Machine-learning estimates, not calculations

compound & method & remark & work of separation [J/m²] \\
\hline
ε-Cu$_{15}$Si$_4$(100)/bcc Cr(100) interface & ML-predicted r²SCAN+rVV10 & - & 3.1 \\
fcc Pd(100)/CaCu5-type YCo$_5$(10-10) interface & ML-predicted r²SCAN+rVV10 & - & 3.9 \\
Fe(110) on TaN-ended Ta2N(−12−11) (ε-Fe2N structure) & ML-predicted r²SCAN+rVV10 & this method has passed no lab check, and failed one on pairs that react & 4.2 \\
cubic DyH$_2$(110)/cubic InAs(110) interface & ML-predicted r²SCAN+rVV10 & this method failed a lab check: work of separation & 1.1 \\
P4/nmm ZrSiSe(001) on P63/mmc Nb4AlC3(0001) & ML-predicted r²SCAN+rVV10 & - & 2.1 \\
Cmcm YGe3(010) on Pm-3m SrTl(110) & ML-predicted r²SCAN+rVV10 & - & 1.7 \\
tetragonal ZnGeAs$_2$(110)/tetragonal CdZnTe$_2$(100) [zincblende (110)] interface & ML-predicted r²SCAN+rVV10 & - & 0.5 \\
hexagonal ScB$_2$(11-20)/A15 Nb$_3$Au(100) interface & ML-predicted r²SCAN+rVV10 & - & 4.6 \\
cubic LaRu$_2$(100)/tetragonal Cr$_5$B$_3$(101) interface & ML-predicted r²SCAN+rVV10 & - & 4.8 \\
hexagonal CuS(0001)/CaFe2O4-type SrIn$_2$O$_4$(001) interface & ML-predicted r²SCAN+rVV10 & this method failed a lab check: work of separation & 1 \\
hexagonal CdSe(10-10)/orthorhombic KCuO$_2$(010) interface & ML-predicted r²SCAN+rVV10 & - & 0.2 \\
Pm-3m HfIr3(100) on P3121 Te(10-10) & ML-predicted r²SCAN+rVV10 & this method failed a lab check: work of separation & 3.4 \\
Pm-3m LaPb3(111) on I41/amd Sn(101) & ML-predicted r²SCAN+rVV10 & - & 1.1 \\
L12 NbRh$_3$(100)/orthorhombic IrGe(001) interface & ML-predicted r²SCAN+rVV10 & - & 4 \\
hexagonal ZrNi$_3$(0001)/fcc Co(110) interface & ML-predicted r²SCAN+rVV10 & - & 4 \\
cubic YZn(100)/orthorhombic Bi$_2$TeO$_6$(010) interface & ML-predicted r²SCAN+rVV10 & this method failed a lab check: work of separation & 6.6 \\
Fm-3m LiI(100) on P63mc CdS(10-10) & ML-predicted r²SCAN+rVV10 & - & 0.4 \\
cubic AuZn(100)/hexagonal K$_3$As(0001) interface & ML-predicted r²SCAN+rVV10 & this method failed a lab check: work of separation & 1.1 \\
hexagonal V$_2$AlC(10-10)/cubic CdTe(110) interface & ML-predicted r²SCAN+rVV10 & this method failed a lab check: work of separation & 0.7 \\
trigonal Ta$_2$C(0001)/corundum-type Mg$_4$Nb$_2$O$_9$(0001) interface & ML-predicted r²SCAN+rVV10 & this method failed a lab check: work of separation & 3.1 \\
hexagonal Hf(0001)/rhombohedral ScCl$_3$(0001) interface & ML-predicted r²SCAN+rVV10 & this method failed a lab check: work of separation & 0.6 \\
P-3m1 Ti2O(0001) on F-43m CdTe(111)B & ML-predicted r²SCAN+rVV10 & this method failed a lab check: work of separation & 2.5 \\
orthorhombic PdGe(111)/orthorhombic Cu$_3$Sn(021) interface & ML-predicted r²SCAN+rVV10 & - & 2.2 \\
tetragonal TiGa$_3$(101)/tetragonal Mo$_5$Ge$_3$(101) interface & ML-predicted r²SCAN+rVV10 & - & 3.9 \\
orthorhombic ThS$_2$(011)/rhombohedral GaF$_3$(10-14) interface & ML-predicted r²SCAN+rVV10 & - & 1.6 \\
trigonal ZrTe$_2$(0001)/orthorhombic Sr$_2$PdO$_3$(001) interface & ML-predicted r²SCAN+rVV10 & this method failed a lab check: work of separation & 0.5 \\
hexagonal ZrNi$_3$(10-10)/tetragonal BaNb$_4$O$_6$(100) interface & ML-predicted r²SCAN+rVV10 & - & 3.3 \\
P6/mmm ThIr5(11-21) on I4/mcm Mo5Si3(110) & ML-predicted r²SCAN+rVV10 & - & 4.7 \\
perovskite Ti$_3$AlC(100)/hexagonal Tb(10-10) interface & ML-predicted r²SCAN+rVV10 & - & 2.6 \\
P4/mmm TaRu(101) on Fm-3m ErSb(100) & ML-predicted r²SCAN+rVV10 & - & 2.5 \\
B2 TiTc(111)/hexagonal YCu$_5$(0001) interface & ML-predicted r²SCAN+rVV10 & - & 3.5 \\
CrB-type TaB(001)/cubic MgPd(110) interface & ML-predicted r²SCAN+rVV10 & - & 3.3 \\